Machine-learning estimates, not calculations

According to estimated r2SCAN+rVV10, orthorhombic yttrium monosilicide (010) deposited on hexagonal tantalum disulfide (0001) has an ideal work of separation of 2.4 J m-2. According to estimated r2SCAN+rVV10, indium(101) on top of Si-terminated W5Si3-type pentatungsten trisilicide (110) (remark: this method has passed no lab check, and failed one on pairs that react) has an ideal work of separation of 1.5 J m-2.